Learned estimates of DFT results (not simulated directly).

Compound, Method, Interfacial energy per unit area (γ_int) [J/m^2]
Hf2Pd/GaN(0001) interface, ML-r2SCAN, -0.61
TiNi3/In2AsP(110) interface, ML-r2SCAN, 0.97
Mg3La on AlGaN2(10-10), ML-r2SCAN, -0.15
Ti3Ga/α-Ga2O3(11-20) interface, ML-r2SCAN, -4.06
V2Ga5 on ZnSe(110), ML-r2SCAN, 1.12
YRh2/Cd2SeTe(110) interface, ML-r2SCAN, 0.07
LuSi on β-Ga2O3(001), ML-r2SCAN, -3.67
"HfNi2Si2/Si(111) interface, with Ga segregated at the interface", ML-r2SCAN, 0.97
Cu2As/Si(001) interface, ML-r2SCAN, 0.46
ScPd3 on H-terminated diamond(001), ML-r2SCAN, 1.60
Re on GaAs(110), ML-r2SCAN, 1.56
Fe3Si/6H-SiC(0001) interface, ML-r2SCAN, 2.92
ScP/H-terminated diamond(111) interface, ML-r2SCAN, 0.50
Mo3Os on Ga2AsP(001), ML-r2SCAN, 1.24
V3Si/SiGe(001) interface, ML-r2SCAN, 1.09
AuAl2/BeTe(001) interface, ML-r2SCAN, 0.95